Estimates for ideal, clean interfaces

When the Fd-3m NdPt$_2$ (111)/P3$_2$21 SiO$_2$ (10-10) interface is calculated with ML-predicted r2SCAN+rVV10 (remark: this method failed a lab check: work of separation), the work of separation per unit area is 3.4 J/m^2. When P63/mmc CuS(0001) on Pm-3m ErMg(110) is calculated with ML-predicted r2SCAN+rVV10, the work of separation per unit area is 3.4 J/m^2. We ran ML-predicted r2SCAN+rVV10 on the I4/mmm WSi$_2$ (101)/Pmna PdP$_2$O$_6$ (010) interface (remark: this method failed a lab check: work of separation) and found that its work of separation per unit area is 1.1 J/m^2. When the Fd-3m TiW (111) [bcc (111)]/P-31m Ta$_2$N (0001) interface is calculated with ML-predicted r2SCAN+rVV10, the work of separation per unit area is 5.1 J/m^2. We ran ML-predicted r2SCAN+rVV10 on Ag(001) on Ni2B(101) (CuAl2 structure) (remark: this method has passed no lab check, and failed one on pairs that react) and found that its interface separation energy is 2.7 J/m^2. When the Pm-3m ZrIr$_3$ (111)/P6$_3$/mmc Mg (0001) interface is calculated with ML-predicted r2SCAN+rVV10, the work of separation per unit area is 3 J/m^2. We ran ML-predicted r2SCAN+rVV10 on the Pm-3m Pd$_3$Sn (111)/R32 Ni$_3$S$_2$ (10-11) interface and found that its work of separation per unit area is 1.7 J/m^2. When the P4/mmm MnGa (001)/P6$_3$/mmc Ti$_3$Al (0001) interface is calculated with ML-predicted r2SCAN+rVV10, the work of separation per unit area is 4 J/m^2. We ran ML-predicted r2SCAN+rVV10 on CuAu (101) bonded to scheelite-structured BaWO$_4$ (001) (remark: this method failed a lab check: a work of adhesion's change between two substrates) and found that its interface separation energy is 0.6 J/m^2. When the P-6m2 TaN (10-10)/Immm K$_2$PtS$_2$ (011) interface is calculated with ML-predicted r2SCAN+rVV10 (remark: this method failed a lab check: work of separation), the work of separation per unit area is 0.6 J/m^2. When the P6$_3$/mmc Hf (0001)/I4/mcm Zr$_2$Si (001) interface is calculated with ML-predicted r2SCAN+rVV10, the work of separation per unit area is 3.6 J/m^2. We ran ML-predicted r2SCAN+rVV10 on the Pm-3n V$_3$Ge (100)/P-6m2 InSe (0001) interface (remark: this method failed a lab check: work of separation) and found that its work of separation per unit area is 1.8 J/m^2. We ran ML-predicted r2SCAN+rVV10 on the F-43m GaSb (110)/R-3m KErS$_2$ (10-14) interface and found that its work of separation per unit area is 0.4 J/m^2. When the P6$_3$/mmc Dy (10-11)/P2$_1$3 PtAl (100) interface is calculated with ML-predicted r2SCAN+rVV10, the work of separation per unit area is 3.2 J/m^2. When the R-3m LaCuO$_2$ (01-12)/Fdd2 Ba$_3$P$_4$ (010) interface is calculated with ML-predicted r2SCAN+rVV10, the work of separation per unit area is 0.7 J/m^2. We ran ML-predicted r2SCAN+rVV10 on the P2$_1$3 CoSi (100)/P6$_3$/mmc AuSn (10-10) interface and found that its work of separation per unit area is 1.8 J/m^2. We ran ML-predicted r2SCAN+rVV10 on the Pm-3m MgAu (110)/Cmcm ScGe$_2$ (021) interface and found that its work of separation per unit area is 1.7 J/m^2. We ran ML-predicted r2SCAN+rVV10 on the Pnnm InS (100)/P4/nmm CaHBr (001) interface and found that its work of separation per unit area is 0.2 J/m^2. We ran ML-predicted r2SCAN+rVV10 on the Pbcn W$_2$C (010)/Pnma Ca$_2$Si (001) interface (remark: this method failed a lab check: work of separation) and found that its work of separation per unit area is 2.6 J/m^2. We ran ML-predicted r2SCAN+rVV10 on the Pm-3m HoHg (111)/P4/mmm PdHg (110) interface and found that its work of separation per unit area is 2.5 J/m^2. We ran ML-predicted r2SCAN+rVV10 on the Pnma Ca$_2$Sn (100)/Pm-3m Ca$_3$BiN (100) interface and found that its work of separation per unit area is 1.5 J/m^2. We ran ML-predicted r2SCAN+rVV10 on the P-6m2 TaN (10-10)/Pbam PbZrO$_3$ (011) interface (remark: this method failed a lab check: work of separation) and found that its work of separation per unit area is 1.1 J/m^2. When the I4/m Nb$_5$Te$_4$ (100)/P4$_1$32 Nb$_3$Al$_2$C (100) interface is calculated with ML-predicted r2SCAN+rVV10, the work of separation per unit area is 1.6 J/m^2. We ran ML-predicted r2SCAN+rVV10 on the Im-3m W (110)/P-3m1 AgScSe$_2$ (0001) interface (remark: this method failed a lab check: work of separation) and found that its work of separation per unit area is 1.5 J/m^2. We ran ML-predicted r2SCAN+rVV10 on the P6$_3$/mmc Ti$_2$GaC (0001)/Fm-3m LaN (100) interface (remark: this method failed a lab check: work of separation) and found that its work of separation per unit area is 2.5 J/m^2. We ran ML-predicted r2SCAN+rVV10 on Fd-3m LaRh2(100) on I4/mmm In(101) and found that its work of separation per unit area is 2.7 J/m^2. We ran ML-predicted r2SCAN+rVV10 on the I4$_1$/amd MoB (001)/Fm-3m Pd (100) interface and found that its work of separation per unit area is 4.3 J/m^2. We ran ML-predicted r2SCAN+rVV10 on Pbam Bi2Al4O9(100) on Pnma Sb2Se3(100) and found that its work of separation per unit area is 0.3 J/m^2. We ran ML-predicted r2SCAN+rVV10 on the Pmmn TaNi$_3$ (001)/C2/m TaTe$_2$ (20-1) interface and found that its work of separation per unit area is 1.7 J/m^2. We ran ML-predicted r2SCAN+rVV10 on the Pm-3m Ti$_3$AlN (100)/P4$_3$2$_1$2 Cu$_2$S (101) interface (remark: this method failed a lab check: work of separation) and found that its work of separation per unit area is 2 J/m^2. When the Fm-3m NiSi$_2$ (111)/F-43m GaN (111)A interface is calculated with ML-predicted r2SCAN+rVV10 (remark: this method failed a lab check: work of separation), the work of separation per unit area is 2.8 J/m^2. We ran ML-predicted r2SCAN+rVV10 on Fd-3m NdMg2(100) on I4/mmm TiAl3(001) and found that its work of separation per unit area is 2.4 J/m^2.